non-crystalline P₀.₅₅Sr₀.₃₁In₀.₁₄O₁.₈₉ was studied in ML-r2SCAN+rVV10 (remark: a learned potential made the glass), where its mass density (ρ) equals 3.78 g cm⁻³. Within ML-r2SCAN+rVV10, non-crystalline Se₀.₅Sb₀.₄₅S₀.₀₅ (remark: a learned potential made the glass) is found to have a mass density (ρ) of 5.21 g cm⁻³. Within ML-DFT (r2SCAN), a-Fe₀.₇₄B₀.₁₅Ni₀.₁₁ (remark: a learned potential made the glass) is found to have a mass density (ρ) of 7.57 g cm⁻³. Within ML-DFT (r2SCAN), non-crystalline Zr₀.₆₈N₀.₂Pd₀.₁₂ (remark: a learned potential made the glass) is found to have a mass density (ρ) of 6.98 g cm⁻³. Within ML-r2SCAN+rVV10, silicon lead boron oxynitride glass (Pb/(Si+Pb+B) = 0.14, B/(Si+Pb+B) = 0.09, N/(N+O) = 0.15) (remark: a learned potential made the glass) is found to have a mass density (ρ) of 3.21 g cm⁻³. a-Co₀.₈₅Fe₀.₁B₀.₀₅ was studied in ML-DFT (r2SCAN) (remark: a learned potential made the glass), where its mass density (ρ) equals 8.64 g cm⁻³. amorphous Hf33Se49Te18 was studied in ML-r2SCAN+rVV10 (remark: a learned potential made the glass), where its mass density (ρ) equals 7.88 g cm⁻³. non-crystalline Te₀.₇₄Ge₀.₁₇S₀.₀₆Sb₀.₀₃ was studied in ML-r2SCAN+rVV10 (remark: a learned potential made the glass), where its mass density (ρ) equals 5.35 g cm⁻³. non-crystalline aluminum titanium oxynitride (Al₀.₅₅Ti₀.₄₅O₀.₇₅₇N₀.₆₄₅) was studied in ML-r2SCAN+rVV10 (remark: a learned potential made the glass), where its mass density (ρ) equals 3.64 g cm⁻³. Within ML-r2SCAN+rVV10, non-crystalline silicon lanthanum boron oxynitride (Si₀.₇₅La₀.₁₃B₀.₁₂O₁.₄₁₁N₀.₃₁) (remark: a learned potential made the glass) is found to have a mass density (ρ) of 3.00 g cm⁻³. amorphous Ni66Si14Ir20 was studied in ML-DFT (r2SCAN) (remark: a learned potential made the glass), where its mass density (ρ) equals 11.69 g cm⁻³. non-crystalline aluminum boron oxynitride (Al₀.₇B₀.₃O₁.₀₇₂N₀.₂₈₅) was studied in ML-r2SCAN+rVV10 (remark: a learned potential made the glass), where its mass density (ρ) equals 2.83 g cm⁻³. amorphous Al78Ga22 oxide was studied in ML-r2SCAN+rVV10 (remark: a learned potential made the glass), where its mass density (ρ) equals 3.65 g cm⁻³. Within ML-r2SCAN+rVV10, amorphous In36Ge28Sn23Zn13 oxide (remark: a learned potential made the glass) is found to have a mass density (ρ) of 6.02 g cm⁻³. Within ML-r2SCAN+rVV10, non-crystalline In₀.₆₃Se₀.₂₁Ge₀.₁₆ (remark: a learned potential made the glass) is found to have a mass density (ρ) of 6.21 g cm⁻³. Within ML-r2SCAN+rVV10, non-crystalline Te₀.₃₆S₀.₂₅Ge₀.₂₄Si₀.₁₅ (remark: a learned potential made the glass) is found to have a mass density (ρ) of 4.05 g cm⁻³.